Ba₅Si₄ in C2/m, neutral Ba vacancy (VBa), Ba-rich
functional: ML-DFT (r2SCAN)
energy of formation with atoms fixed at their unrelaxed positions: 1.98 eV

Be₂ZnO₄ in Fd3̄m, neutral O vacancy (VO), O-rich
functional: ML-DFT (r2SCAN)
energy of formation with atoms fixed at their unrelaxed positions: 1.84 eV

CaGe₄O₉ in C2, neutral Ca vacancy (VCa), Ca-rich
functional: ML-DFT (r2SCAN)
energy of formation with atoms fixed at their unrelaxed positions: 12.4 eV

pentlandite-type Co₈PdS₈, neutral S vacancy (VS), S-rich
functional: ML-DFT (r2SCAN)
energy of formation with atoms fixed at their unrelaxed positions: 3.75 eV

La₄Ti₃O₁₂ in Pc, neutral La vacancy (VLa), La-rich
functional: ML-DFT (r2SCAN)
energy of formation with atoms fixed at their unrelaxed positions: 15.0 eV

Sr₈Sn₅Ge₂Sb₈ in C2/c, neutral Sb vacancy (VSb), Sb-rich
functional: ML-DFT (r2SCAN)
energy of formation with atoms fixed at their unrelaxed positions: 1.99 eV

CdGaAsS in R3m, neutral Ga vacancy (VGa), Ga-rich
functional: ML-DFT (r2SCAN)
energy of formation with atoms fixed at their unrelaxed positions: 4.62 eV

Mn₂AlTi₂ in Cmmm, neutral Al vacancy (VAl), Al-rich
functional: ML-DFT (r2SCAN)
energy of formation with atoms fixed at their unrelaxed positions: 2.71 eV